These calculated values have been blurred a little, so none is exact

{"formula": "m-ZrO₂", "case": "Al_Zr–Mg_Zr", "xc": "approximate DFT-HSE06", "remark": "the host may rearrange around Al_Zr–Mg_Zr(-1)", "(-1/-3) charge transition level below the CBM [eV]": 2.71}
{"formula": "cubic BAs", "case": "Si_B–Va_B", "xc": "approximate DFT-HSE06", "(0/-1) charge transition level below the CBM [eV]": 0.83}
{"formula": "sapphire (Al₂O₃)", "case": "La_Al–Hᵢ", "xc": "approximate DFT-HSE06", "(+2/+1) charge transition level below the CBM [eV]": 7.46}
{"formula": "hexagonal La₂O₃", "case": "Sr_La–Zr_La", "xc": "approximate DFT-HSE06", "remark": "the host may rearrange around Sr_La–Zr_La(-1)", "(-1/-2) charge transition level below the CBM [eV]": 0.63}
{"formula": "wurtzite AlN", "case": "Mg_Al–S_N", "xc": "approximate DFT-HSE06", "(+1/0) charge transition level below the CBM [eV]": 5.09}
{"formula": "cubic GaP", "case": "Cd_Ga–Va_Ga", "xc": "approximate DFT-HSE06", "remark": "Cd_Ga–v_Ga(0) can rearrange into a lower defect; the host may rearrange around Cd_Ga–v_Ga(0); Cd_Ga–v_Ga can rearrange into a lower defect", "(0/-2) charge transition level below the CBM [eV]": 1}
{"formula": "CuAu-I ordered InGaAs₂", "sg": "P4̄m2, no. 115", "case": "Sn_In–Hᵢ, an ordered alloy", "xc": "approximate DFT-HSE06", "(+2/0) charge transition level below the CBM [eV]": 0.06}
{"formula": "diamond (C)", "case": "Be_C–Si_C", "xc": "approximate DFT-HSE06", "(-1/-2) charge transition level below the CBM [eV]": 1.28}
{"formula": "2H-WSe₂", "case": "Cl_Se–Re_W", "xc": "approximate DFT-HSE06", "(+1/0) charge transition level below the CBM [eV]": 0.4}
{"formula": "HfO2", "sg": "Pca21", "case": "Mg on Hf's site next to a vacancy of O", "xc": "approximate DFT-HSE06", "(0/-1) charge transition level below the CBM [eV]": 1.62}
{"formula": "zinc-blende ZnSe", "sg": "F4̄3m, no. 216", "case": "Hᵢ center", "xc": "approximate DFT-HSE06", "(+1/-1) charge transition level below the CBM [eV]": 0.54}
{"formula": "quartz (SiO₂)", "sg": "P3₂21, no. 154", "case": "Sn_Si–Cuᵢ", "xc": "approximate DFT-HSE06", "remark": "the host may rearrange around Sn_Si–Cu_i(-1)", "(+1/-1) charge transition level below the CBM [eV]": 3.32}